Estimates, from a fitted model

# ML-estimated hardness [HV]
ScB₀.₆Rh₃C₀.₄: 900
NdAg₁₁I₂O₁₄: 230
Fe₁.₆Ni₀.₉₆₂Sn₀.₀₂₇Ir₀.₀₁₂Pt₁.₃₉₉: 260
Hf₂.₀₅Ni₂Sn₀.₉₅: 1100